# Output of a DFT surrogate (not first-principles results)

| Crystal | Theory | Remark | Density [g/cm3] |
|---|---|---|---|
| cobalt-phosphorus metallic glass (91 at.% Co and 9 at.% P) | ML-r²SCAN | a learned potential made the glass | 8.56 |
| amorphous tungsten-molybdenum-silicon-boron (39 at.% W, 2 at.% Mo, 8 at.% Si and 51 at.% B) | ML-r²SCAN | a learned potential made the glass | 12.31 |
| cobalt-boron-carbon metallic glass (62 at.% Co, 23 at.% B and 15 at.% C) | ML-r²SCAN | a learned potential made the glass | 7.78 |
| amorphous Ge47As12Cu41 | ML-r2SCAN+rVV10 | a learned potential made the glass | 6.32 |
| a-La$_{17.2}$Sr$_{11.6}$Zr$_{8}$Ti$_{3.2}$O$_{59.9}$ | ML-r2SCAN+rVV10 | a learned potential made the glass | 5.38 |
| amorphous Ge13Sr50Se37 | ML-r2SCAN+rVV10 | a learned potential made the glass | 4.38 |
| a-Al$_{25}$Ga$_{23}$O$_{12}$N$_{40}$ | ML-r2SCAN+rVV10 | a learned potential made the glass | 4.15 |
| a-Ca$_{18.3}$Si$_{15}$B$_{7.3}$O$_{59.3}$ | ML-r2SCAN+rVV10 | a learned potential made the glass | 2.72 |
| amorphous Fe68B19Si7Al6 | ML-r²SCAN | a learned potential made the glass | 6.78 |
| amorphous tin-germanium-antimony-selenium (15 at.% Sn, 39 at.% Ge, 19 at.% Sb and 27 at.% Se) | ML-r2SCAN+rVV10 | a learned potential made the glass | 5.51 |
| amorphous Sb43Ge22Se35 | ML-r2SCAN+rVV10 | a learned potential made the glass | 5.41 |
| amorphous La78Ti18Nb4 oxide | ML-r2SCAN+rVV10 | a learned potential made the glass | 5.89 |
| a-Al$_{16.1}$Si$_{12.6}$Mg$_{7.6}$P$_{1.9}$O$_{61.8}$ | ML-r2SCAN+rVV10 | a learned potential made the glass | 2.76 |
| a-Sn$_{19.4}$In$_{6.7}$Si$_{4.3}$W$_{3}$O$_{66.6}$ | ML-r2SCAN+rVV10 | a learned potential made the glass | 6.15 |
| amorphous Hf41La36Si23 oxynitride with 20% N | ML-r2SCAN+rVV10 | a learned potential made the glass | 6.89 |
| a-La$_{18.6}$Nb$_{15.3}$O$_{66.1}$ | ML-r2SCAN+rVV10 | a learned potential made the glass | 5.61 |
| amorphous Ag53Te47 | ML-r2SCAN+rVV10 | a learned potential made the glass | 7.53 |
| amorphous Zn-doped B$_{2}$O$_{3}$ (6 cation % Zn) | ML-r2SCAN+rVV10 | a learned potential made the glass | 2.07 |
| amorphous H59Co27B14 | ML-r²SCAN | a learned potential made the glass | 5.34 |
| nickel-tantalum-niobium-cobalt metallic glass (44 at.% Ni, 31 at.% Ta, 13 at.% Nb and 12 at.% Co) | ML-r²SCAN | a learned potential made the glass | 12.20 |
| a-In$_{26}$Mg$_{11.8}$W$_{2.8}$O$_{59.3}$ | ML-r2SCAN+rVV10 | a learned potential made the glass | 6.17 |
| amorphous silver-germanium-sulfur (38 at.% Ag, 26 at.% Ge and 36 at.% S) | ML-r2SCAN+rVV10 | a learned potential made the glass | 5.85 |
| a-Zn$_{25.4}$Ta$_{6.7}$Sc$_{5.8}$Hf$_{3.8}$O$_{58.3}$ | ML-r2SCAN+rVV10 | a learned potential made the glass | 6.47 |
| amorphous As6Te87In7 | ML-r2SCAN+rVV10 | a learned potential made the glass | 5.73 |